compound & symmetry & theory & mean phonon frequency [cm-1] \\
\hline
Al2InGaSb4 & Imm2 & ML-r²SCAN+rVV10 & 164 \\